Surrogate-model predictions

Formula  Symmetry  System  Theory  Result
4H-silicon carbide  -  (B_{Si} + O_{Si}) complex  surrogate HSE06 hybrid DFT  complex binding energy for B_{Si}^{-1} + O_{Si}^{+2} -> (B_{Si}-O_{Si})^{+1} (isolated defects minus complex) 1.49 eV
quartz (silicon dioxide)  P3221  (Cu_{Si} + Cu_{i}) complex  estimated HSE06 hybrid DFT  complex binding energy for Cu_{Si}^{-1} + Cu_{i}^{+1} -> (Cu_{Si}-Cu_{i})^{0} (isolated defects minus complex) 3 eV
hafnium orthosilicate  I41/amd  (Ba_{Hf} + Sb_{Hf}) complex  estimated HSE06 hybrid DFT  complex binding energy for Fermi energy at the valence band edge (isolated defects minus complex) -0.22 eV
cubic yttrium(III) oxide  Ia-3  (Te_{O} + Li_{i}) complex  ML-estimated HSE06 hybrid DFT  complex binding energy for Te_{O}^{+2} + Li_{i}^{+1} -> (Te_{O}-Li_{i})^{+3} (isolated defects minus complex) -0.14 eV
zinc-blende gallium(III) arsenide  -  (Zn_{Ga} + C_{i}) complex  ML-predicted HSE06 hybrid DFT  complex binding energy for Zn_{Ga}^{-1} + C_{i}^{0} -> (Zn_{Ga}-C_{i})^{-1} (isolated defects minus complex) 0.28 eV
diamond cubic Si  Fd-3m  Be on Si's site next to interstitial Cr  ML-estimated HSE06 hybrid DFT  complex binding energy for Be_{Si}^{-2} + Cr_{i}^{+1} + h⁺ -> (Be_{Si}-Cr_{i})^{0} (isolated defects minus complex) 1.59 eV
sapphire (aluminium oxide)  -  (Fe_{Al} + Na_{Al}) complex  ML-predicted HSE06 hybrid DFT  complex binding energy for neutral defects (isolated defects minus complex) 1.33 eV
rutile germanium oxide  P42/mnm  (Sb_{Ge} + Fe_{i}) complex  ML-predicted HSE06 hybrid DFT  complex binding energy for Sb_{Ge}^{+1} + Fe_{i}^{0} -> (Sb_{Ge}-Fe_{i})^{+1} (isolated defects minus complex) 0.16 eV
wurtzite aluminum nitride  -  (Ta_{Al} + V_{Al}) complex  surrogate HSE06 hybrid DFT  complex binding energy for Ta_{Al}^{+2} + V_{Al}^{-2} -> (Ta_{Al}-V_{Al})^{0} (isolated defects minus complex) 2.82 eV
beta-Si3N4  P63/m  Fe on Si's site next to P on N's site  ML-predicted HSE06 hybrid DFT  complex binding energy for Fermi energy at the conduction band edge (isolated defects minus complex) -0.32 eV
IGZO  P2/m  (Al_{In} + Hf_{In}) complex, chemically ordered alloy  estimated HSE06 hybrid DFT  complex binding energy for Al_{In}^{0} + Hf_{In}^{+1} -> (Al_{In}-Hf_{In})^{+1} (isolated defects minus complex) 0.09 eV
Cu2O  Pn-3m  In on Cu's site next to a vacancy of O  surrogate HSE06 hybrid DFT  complex binding energy for In_{Cu}^{+1} + V_{O}^{0} -> (In_{Cu}-V_{O})^{+1} (isolated defects minus complex) 0.4 eV
beta-gallia  C2/m  (S_{O} + O_{i}) complex  surrogate HSE06 hybrid DFT  complex binding energy for Fermi energy at the conduction band edge (isolated defects minus complex) 0.48 eV
rutile TiO2  P42/mnm  W on Ti's site next to interstitial F  estimated HSE06 hybrid DFT  complex binding energy for W_{Ti}^{-1} + F_{i}^{-1} -> (W_{Ti}-F_{i})^{-2} (isolated defects minus complex) 0.05 eV
wurtzite GaN  P63mc  S on N's site next to Sr on Ga's site  ML-predicted HSE06 hybrid DFT  complex binding energy for S_{N}^{+1} + Sr_{Ga}^{-1} -> (S_{N}-Sr_{Ga})^{0} (isolated defects minus complex) 0.39 eV
zinc-blende ZnSe  -  (Al_{Zn} + V_{Zn}) complex  ML-estimated HSE06 hybrid DFT  complex binding energy for Fermi energy at mid-gap (isolated defects minus complex) 0.86 eV
2H-tungsten diselenide  -  (Cu_{W} + Sc_{W}) complex  ML-predicted HSE06 hybrid DFT  complex binding energy for neutral defects (isolated defects minus complex) 1.01 eV
HfO2  Pca21  Nb on Hf's site next to P on Hf's site  ML-estimated HSE06 hybrid DFT  complex binding energy for Nb_{Hf}^{0} + P_{Hf}^{-1} -> (Nb_{Hf}-P_{Hf})^{-1} (isolated defects minus complex) 0.34 eV
zinc-blende GaSb  F-43m  Mn on Ga's site next to interstitial Sb  estimated HSE06 hybrid DFT  complex binding energy for Fermi energy at the conduction band edge (isolated defects minus complex) 0.55 eV
ceria (CeO2)  Fm-3m  germanium dopant on a cerium site neighboring sodium in an interstitial position  ML-estimated HSE06 hybrid DFT  complex binding energy for Ge_{Ce}^{-2} + Na_{i}^{+1} -> (Ge_{Ce}-Na_{i})^{-1} (isolated defects minus complex) 0.74 eV
sphalerite-type cadmium telluride  -  (S_{Te} + O_{i}) complex  ML-predicted HSE06 hybrid DFT  complex binding energy for S_{Te}^{0} + O_{i}^{0} -> (S_{Te}-O_{i})^{0} (isolated defects minus complex) 0.36 eV
zinc-blende AlAs  F-43m  Fe on Al's site next to interstitial F  ML-HSE06 hybrid DFT  complex binding energy for Fe_{Al}^{0} + F_{i}^{+1} -> (Fe_{Al}-F_{i})^{+1} (isolated defects minus complex) 0.17 eV
bixbyite indium sesquioxide  Ia-3  (B_{In} + N_{i}) complex  estimated HSE06 hybrid DFT  complex binding energy for Fermi energy at the conduction band edge (isolated defects minus complex) 1.12 eV
cubic diamond (carbon)  -  (Si_{C} + Cl_{i}) complex  ML-HSE06 hybrid DFT  complex binding energy for neutral defects (isolated defects minus complex) 0.23 eV
HfZrO4  Pc  Na on Zr's site next to a vacancy of Hf, an ordered alloy  ML-estimated HSE06 hybrid DFT  complex binding energy for Fermi energy at the conduction band edge (isolated defects minus complex) -1.26 eV
tungstenite (tungsten disulphide)  P63/mmc  (Re_{W} + Mn_{i}) complex  estimated HSE06 hybrid DFT  complex binding energy for Fermi energy at the conduction band edge (isolated defects minus complex) 0.75 eV
zinc-blende indium(III) phosphide  -  (S_{P} + Li_{i}) complex  ML-HSE06 hybrid DFT  complex binding energy for Fermi energy at the conduction band edge (isolated defects minus complex) -0.44 eV
2H-molybdenum(IV) sulfide  P63/mmc  (Si_{S} + Ti_{Mo}) complex  ML-predicted HSE06 hybrid DFT  complex binding energy for Si_{S}^{0} + Ti_{Mo}^{-2} -> (Si_{S}-Ti_{Mo})^{-2} (isolated defects minus complex) 0.03 eV
monoclinic zirconium oxide  P21/c  N at an interstitial site complexed with vanadium at an interstitial site  estimated HSE06 hybrid DFT  complex binding energy for N_{i}^{-2} + vanadium_{i}^{-1} -> (N_{i}-vanadium_{i})^{-3} (isolated defects minus complex) 0.27 eV
rock-salt magnesia  -  (La_{Mg} + Co_{i}) complex  estimated HSE06 hybrid DFT  complex binding energy for La_{Mg}^{+1} + Co_{i}^{+1} -> (La_{Mg}-Co_{i})^{+2} (isolated defects minus complex) -0.36 eV
diamond-cubic Ge  Fd-3m  Pt on Ge's site next to Te on Ge's site  surrogate HSE06 hybrid DFT  complex binding energy for Pt_{Ge}^{-1} + Te_{Ge}^{+2} -> (Pt_{Ge}-Te_{Ge})^{+1} (isolated defects minus complex) 0.99 eV
calcium fluoride  Fm-3m  (Sn_{Ca} + Ti_{Ca}) complex  ML-estimated HSE06 hybrid DFT  complex binding energy for Sn_{Ca}^{+2} + Ti_{Ca}^{+1} -> (Sn_{Ca}-Ti_{Ca})^{+3} (isolated defects minus complex) -0.28 eV